Mg4Bi3 [I-43d] by ML-r²SCAN+rVV10 -> cohesive energy 2.33 eV/atom
Ti2NiSb4Mo2P [R3m] by ML-r2SCAN meta-GGA -> cohesive energy 4.31 eV/atom
Sc6SnPu2S3 [C2/m] by ML-r2SCAN meta-GGA -> cohesive energy 4.91 eV/atom
YMn9Si4 [I4/mcm] by ML-r2SCAN meta-GGA -> cohesive energy 4.06 eV/atom
Ti3SnReCoO [I41md] by ML-r2SCAN meta-GGA -> cohesive energy 5.65 eV/atom
Mg2IrSi2 [C2/m] by ML-r2SCAN meta-GGA -> cohesive energy 4.46 eV/atom
CoNi14Cu [Amm2] by ML-r2SCAN meta-GGA -> cohesive energy 4.58 eV/atom
Mg2SnSe3 [Cmc21] by ML-r²SCAN+rVV10 -> cohesive energy 3.59 eV/atom
Hf3ZrSc8 [Ia-3d] by ML-r2SCAN meta-GGA -> cohesive energy 4.66 eV/atom
Na2PbZnO4 [P2/m] by ML-r2SCAN meta-GGA -> cohesive energy 3.69 eV/atom
PbBi8Mn7Se20 [P3m1] by ML-r²SCAN+rVV10 -> cohesive energy 3.44 eV/atom
Mo2EuC2 [R-3m] by ML-r2SCAN meta-GGA -> cohesive energy 5.99 eV/atom
ZrRuRh2 [Fm-3m] by ML-r2SCAN meta-GGA -> cohesive energy 6.16 eV/atom
CaAuGe3 [I4mm] by ML-r2SCAN meta-GGA -> cohesive energy 3.77 eV/atom
CuCoF4 [P2/m] by ML-r2SCAN meta-GGA -> cohesive energy 3.97 eV/atom
CoPd5Cu2 [I4/mmm] by ML-r2SCAN meta-GGA -> cohesive energy 4.18 eV/atom